Machine-learning estimates, not calculations

| formula | method | work of separation [J/m²] |
|---|---|---|
| Pnma BaCu2S2(101) on I4/mmm La2O2Te(101) | ML-r²SCAN+rVV10 | 0.9 |